# Machine-learning estimates

ML-DFT (r2SCAN) gives Ti₅Ru₆In (Immm) a ħω_p of 3.38 eV.
ML-DFT (r2SCAN) predicts that Re₃Mn₂W₄ (P3̄m1) has a ħω_p of 3.85 eV.
ML-DFT (r2SCAN) predicts that LaRhIrSnP (P4/nmm) has a ħω_p of 3.50 eV.
ML-DFT (r2SCAN) gives RuPd₂In₃ (P4/mmm) a ħω_p of 5.22 eV.
ML-DFT (r2SCAN) gives YMnCoNi₃ (P4/mmm) a ħω_p of 3.80 eV.
ML-DFT (r2SCAN) predicts that Mg₆Ti₃Cu₄Au₅ (P4mm) has a ħω_p of 3.80 eV.
ML-DFT (r2SCAN) gives La₂TiPd₄Sb₃ (P4̄m2) a ħω_p of 2.12 eV.
ML-DFT (r2SCAN) gives Fe₂Pt (Cmcm) a ħω_p of 5.77 eV.
ML-DFT (r2SCAN) gives Sc₃In₂Cu (P4/mmm) a ħω_p of 3.52 eV.
ML-r²SCAN, from the Fermi surface predicts that ZrNb₂P (I4̄) has a mean intraband plasma frequency of 1.80 eV.
ML-DFT (r2SCAN) predicts that Y₂Si (Cmcm) has a ħω_p of 2.02 eV.
ML-DFT (r2SCAN) gives Cr₆ZnSi₅ (Immm) a ħω_p of 2.68 eV.